ML-r²SCAN with spin–orbit coupling predicts that CsLiKBr3 (Cc) has an energy separation of the spin-split valence bands of 0.55 meV. ML-r²SCAN with spin–orbit coupling predicts that LiMg3(HPO4)2(PO4) (C2/c) has an energy separation of the spin-split valence bands of 0.00 meV. ML-r²SCAN with spin–orbit coupling predicts that Mg2PI (R-3m) has an energy separation of the spin-split valence bands of 0.00 meV. ML-r²SCAN with spin–orbit coupling gives LaCoTeO6 (P312) an energy separation of the spin-split valence bands of 57.23 meV. ML-r²SCAN with spin–orbit coupling gives Li3As3Se4S2 (Cm) an energy separation of the spin-split valence bands of 15.73 meV. ML-r²SCAN with spin–orbit coupling gives DyOCl (R-3m) an energy separation of the spin-split valence bands of 0.00 meV. ML-r²SCAN with spin–orbit coupling predicts that Li3Yb2Bi4O6F9 (P2_1/m) has an energy separation of the spin-split valence bands of 0.00 meV. ML-r²SCAN with spin–orbit coupling predicts that K2GeZrSe4 (C2/c) has an energy separation of the spin-split valence bands of 0.00 meV. ML-r²SCAN with spin–orbit coupling predicts that Ca4MgS5 (I4/m) has an energy separation of the spin-split valence bands of 0.00 meV. ML-r²SCAN with spin–orbit coupling gives C11H16Mg3 (C2221) an energy separation of the spin-split valence bands of 0.01 meV. ML-r²SCAN with spin–orbit coupling predicts that CaBi2HfO6 (R3) has an energy separation of the spin-split valence bands of 22.34 meV. ML-r²SCAN with spin–orbit coupling gives Li2NiO2 (Cmc21) an energy separation of the spin-split valence bands of 0.58 meV. ML-r²SCAN with spin–orbit coupling gives Ba2SrBeSn2S8 (P2_1/m) an energy separation of the spin-split valence bands of 0.00 meV. ML-r²SCAN with spin–orbit coupling gives Ag2Li2CaBr6 (C2/m) an energy separation of the spin-split valence bands of 0.00 meV. ML-r²SCAN with spin–orbit coupling predicts that Li2PbCdF6 (R3) has an energy separation of the spin-split valence bands of 6.83 meV. ML-r²SCAN with spin–orbit coupling gives Rb2LiAu3I6Br6 (P2_12_12) an energy separation of the spin-split valence bands of 6.77 meV. ML-r²SCAN with spin–orbit coupling gives Ra4PbSe5 (I4) an energy separation of the spin-split valence bands of 22.68 meV. ML-r²SCAN with spin–orbit coupling gives CsAu (P-43n) an energy separation of the spin-split valence bands of 0.06 meV. ML-r²SCAN with spin–orbit coupling predicts that Mg2Tl2Te5 (P-3m1) has an energy separation of the spin-split valence bands of 0.00 meV. ML-r²SCAN with spin–orbit coupling gives Rb2TlBiF6 (Fm-3m) an energy separation of the spin-split valence bands of 0.00 meV. ML-r²SCAN with spin–orbit coupling predicts that KNaCeSe3 (P2_1/m) has an energy separation of the spin-split valence bands of 0.00 meV. ML-r²SCAN with spin–orbit coupling gives HgSb2O6 (P-31m) an energy separation of the spin-split valence bands of 0.00 meV. ML-r²SCAN with spin–orbit coupling gives Fr2RbScH6 (Fm-3m) an energy separation of the spin-split valence bands of 0.00 meV. ML-r²SCAN with spin–orbit coupling predicts that Zn3CaTa2O9 (P2_1/c) has an energy separation of the spin-split valence bands of 0.00 meV. ML-r²SCAN with spin–orbit coupling gives C16H16ClN3Se4 (P-1) an energy separation of the spin-split valence bands of 0.00 meV. ML-r²SCAN with spin–orbit coupling gives CaAgSb (Pnma) an energy separation of the spin-split valence bands of 0.00 meV. ML-r²SCAN with spin–orbit coupling gives Tl3NpMg2S6 (C2/m) an energy separation of the spin-split valence bands of 0.00 meV. ML-r²SCAN with spin–orbit coupling predicts that CoH4C3Se3O5 (P1) has an energy separation of the spin-split valence bands of 2.12 meV. ML-r²SCAN with spin–orbit coupling gives NaLiTe (P4/nmm) an energy separation of the spin-split valence bands of 0.00 meV. ML-r²SCAN with spin–orbit coupling gives Rb2SrCdCl6 (R3) an energy separation of the spin-split valence bands of 3.30 meV. ML-r²SCAN with spin–orbit coupling gives C6H20N2O9Pt (P-1) an energy separation of the spin-split valence bands of 0.00 meV. ML-r²SCAN with spin–orbit coupling predicts that K7HfGa9Pb7Br48 (Cmc2_1) has an energy separation of the spin-split valence bands of 6.05 meV.